ML estimates for materials that may not exist

## hcp Er (10-11)/c-BN (100) junction
ML-r2SCAN+rVV10 results
remark: this method failed a lab check
work of separation W_sep: 4.40 J m⁻²

## cubic RbBr (110)/cubic SrTiO3 (110) junction
ML-r2SCAN+rVV10 results
remark: this method failed a lab check
work of separation W_sep: 0.49 J m⁻²

## WC-type MoP (10-10)/hexagonal Hf (10-11) junction
ML-r2SCAN+rVV10 results
remark: this method failed a lab check
work of separation W_sep: 4.78 J m⁻²

## Pm-3m ThRh3(111) on R-3m RbLaO2(10-14)
ML-r2SCAN+rVV10 results
remark: this method failed a lab check
work of separation W_sep: 1.27 J m⁻²

## rhombohedral Ba3W2O9 (11-20)/anti-PbCl2-type Cs2S (101) junction
ML-r2SCAN+rVV10 results
remark: this method failed a lab check
work of separation W_sep: 0.65 J m⁻²

## trigonal La2O3 (0001)/cubic NbO (100) junction
ML-r2SCAN+rVV10 results
remark: this method failed a lab check
work of separation W_sep: 2.16 J m⁻²

## cubic SrN2O6 (100)/cubic Rb3AuO (110) junction
ML-r2SCAN+rVV10 results
remark: this method failed a lab check
work of separation W_sep: 0.43 J m⁻²

## tetragonal Ba3SiO5 (001)/cubic MgAl2O4 (100) junction
ML-r2SCAN+rVV10 results
remark: this method failed a lab check
work of separation W_sep: 2.41 J m⁻²

## orthorhombic BaB2Se6 (001)/hexagonal MoSe2 (0001) junction
ML-r2SCAN+rVV10 results
remark: this method failed a lab check
work of separation W_sep: 0.26 J m⁻²

## tetragonal Ag2BaGeS4 (100)/tetragonal Pr2O2Te (101) junction
ML-r2SCAN+rVV10 results
remark: this method failed a lab check
work of separation W_sep: 0.51 J m⁻²

## hexagonal TaB2 (0001)/cubic Ge (100) junction
ML-r2SCAN+rVV10 results
remark: this method failed a lab check
work of separation W_sep: 3.42 J m⁻²

## α-Ga (100)/cubic CeO2 (111) junction
ML-r2SCAN+rVV10 results
remark: this method failed a lab check
work of separation W_sep: 1.08 J m⁻²

## tetragonal ZrO2 (100)/cubic CsAu (110) junction
ML-r2SCAN+rVV10 results
remark: this method failed a lab check
work of separation W_sep: 0.89 J m⁻²

## zircon-type CaCrO4 (110)/YVS4 (110) [I41/amd] junction, fit 2
ML-r2SCAN+rVV10 results
remark: this method failed a lab check
work of separation W_sep: 0.71 J m⁻²

## P63/mmc LaSeF(10-10) on Pm-3m HfIr3(100), fit 2
ML-r2SCAN+rVV10 results
remark: this method failed a lab check
work of separation W_sep: 1.61 J m⁻²

## rock-salt ErAs (100)/fcc Pt (100) junction
ML-r2SCAN+rVV10 results
remark: this method failed a lab check
work of separation W_sep: 3.22 J m⁻²

## hexagonal MgTe (11-20)/rhombohedral LiTaO3 (11-20) junction
ML-r2SCAN+rVV10 results
remark: this method failed a lab check
work of separation W_sep: 0.98 J m⁻²

## cubic LaB6 (111)/monoclinic As2Se3 (010) junction
ML-r2SCAN+rVV10 results
remark: this method failed a lab check
work of separation W_sep: 0.53 J m⁻²

## δ-Ni2Si (001)/rhombohedral Bi2GeTe4 (0001) junction
ML-r2SCAN+rVV10 results
remark: this method failed a lab check
work of separation W_sep: 1.22 J m⁻²

## Immm Ti3B4(001) on Pmn21 Ag3PS4(100)
ML-r2SCAN+rVV10 results
remark: this method failed a lab check
work of separation W_sep: 2.68 J m⁻²

## cubic AgCl (110)/cubic CaS (100) junction
ML-r2SCAN+rVV10 results
remark: this method failed a lab check
work of separation W_sep: 0.93 J m⁻²

## fcc Pd (111)/fluorite-type PtIn2 (111) junction, fit 3
ML-r2SCAN+rVV10 results
remark: this method failed a lab check
work of separation W_sep: 2.75 J m⁻²

## fcc Al (100)/tetragonal Zr3GeO8 (001) junction
ML-r2SCAN+rVV10 results
remark: this method failed a lab check
work of separation W_sep: 1.61 J m⁻²

## rhombohedral CaPdF6 (01-12)/tetragonal AlInAs2 (100) [zincblende (110)] junction
ML-r2SCAN+rVV10 results
remark: this method failed a lab check
work of separation W_sep: 2.50 J m⁻²

## hexagonal Mg (10-11)/L12 CuAu3 (111) junction
ML-r2SCAN+rVV10 results
remark: this method failed a lab check
work of separation W_sep: 2.41 J m⁻²

## Fm-3m Au(100) on I-42m Cu2HgSiTe4(110)
ML-r2SCAN+rVV10 results
remark: this method failed a lab check
work of separation W_sep: 1.25 J m⁻²

## fcc Al (100)/cubic ErNiSb (110) junction
ML-r2SCAN+rVV10 results
remark: this method failed a lab check
work of separation W_sep: 2.03 J m⁻²

## TiSi2 (001) [Fddd]/orthorhombic PtF4 (100) junction, fit 2
ML-r2SCAN+rVV10 results
remark: this method failed a lab check
work of separation W_sep: 4.32 J m⁻²

## orthorhombic Ca2SiO4 (010)/cubic Ge (110) junction
ML-r2SCAN+rVV10 results
remark: this method failed a lab check
work of separation W_sep: 1.03 J m⁻²

## cubic PdCu3 (110)/orthorhombic LaRh (010) junction
ML-r2SCAN+rVV10 results
remark: this method failed a lab check
work of separation W_sep: 2.72 J m⁻²

## F-43m BP(111)B on P41212 SiO2(100)
ML-r2SCAN+rVV10 results
remark: this method failed a lab check
work of separation W_sep: 2.62 J m⁻²

## Fm-3m ZrO2(111) on Amm2 La4O4Se3(010), fit 2
ML-r2SCAN+rVV10 results
remark: this method failed a lab check
work of separation W_sep: 1.05 J m⁻²